According to ML-rev-vdW-DF2, rhombohedral Tl2BaSe2 (R-3m) has an E_f of -1.1 eV/atom.

According to ML-r2SCAN, tetragonal Hf12NiAl3 (P4/mmm) has an E_f of -0.2 eV/atom.